compound & space group & functional & remark & result \\
\hline
SrBe2Sb2 & C2/m & ML-r2SCAN+rVV10 & - & DOS at E_F 0.0292 per eV per atom \\
Au5Zn3 & P4/mmm & ML-r2SCAN & - & CIELAB lightness L* 89.8 \\
rhombohedral KSmS2(0001)/trigonal HfS2(0001) heterojunction & - & ML-r2SCAN+rVV10 with HSE06 band edges & 4f levels left out & conduction band step from HfS2 to KSmS2 2.57 eV \\
Mg2Mn9Fe21Co2 & Pmmm, #47 & ML-r2SCAN & - & E 156 GPa \\